ML-r²SCAN+rVV10 predicts that a film of P6_3/mmc Nb4AlC3 (0001) on Fm-3m Rb2Se (111) (remark: this method failed a lab check) has a work per unit area to separate the interface into two free surfaces of 0.6 J/m2.
ML-r²SCAN+rVV10 predicts that a film of Pa-3 PdAs2 (100) on R-3 Y6WO12 (01-12) (remark: this method failed a lab check) has a work per unit area to separate the interface into two free surfaces of 1.0 J/m2.
ML-r²SCAN+rVV10 predicts that a film of Pnma Ni2Si (100) on Ia-3 AgSbF6 (100) (remark: this method failed a lab check) has a work per unit area to separate the interface into two free surfaces of 1.3 J/m2.
ML-r²SCAN+rVV10 gives a film of Cmcm Ta3N5 (001) on F-43m ZnS (100) (remark: this method failed a lab check) a work per unit area to separate the interface into two free surfaces of 1.3 J/m2.
ML-r²SCAN+rVV10 predicts that Im-3m Li(100) on Fm-3m La(100) (remark: this method failed a lab check) has a work per unit area to separate the interface into two free surfaces of 1.0 J/m2.
ML-r²SCAN+rVV10 predicts that a film of Fm-3m Fe3Al (111) on Pnma ScAlO3 (100), lattice match 2 (remark: this method failed a lab check) has a work per unit area to separate the interface into two free surfaces of 1.8 J/m2.
ML-r²SCAN+rVV10 gives a film of P4/mmm MnIr (110) on I4/mmm Ba2PbO4 (110) (remark: this method failed a lab check) a work per unit area to separate the interface into two free surfaces of 2.3 J/m2.
ML-r²SCAN+rVV10 gives a film of P6_3mc InN (0001)A on P3_221 SiO2 (10-11), lattice match 4 (remark: this method failed a lab check) a work per unit area to separate the interface into two free surfaces of 2.6 J/m2.
ML-r²SCAN+rVV10 predicts that a film of P2_1/c Pd7Se2 (100) on C2/c YNbO4 (010), lattice match 2 (remark: this method failed a lab check) has a work per unit area to separate the interface into two free surfaces of 0.8 J/m2.
ML-r²SCAN+rVV10 gives a film of I-4 Cu2ZnGeTe4 (001) on Fdd2 Sr3As4 (110) (remark: this method failed a lab check) a work per unit area to separate the interface into two free surfaces of 0.9 J/m2.
ML-r²SCAN+rVV10 gives Pbam Ti9Se2(010) on I-42m Ag2BaGeS4(001) (remark: this method failed a lab check) a work per unit area to separate the interface into two free surfaces of 1.6 J/m2.
ML-r²SCAN+rVV10 gives a film of P2_1/m Nb2Se3 (10-1) on P-3m1 CaMg2As2 (10-11) (remark: this method failed a lab check) a work per unit area to separate the interface into two free surfaces of 0.5 J/m2.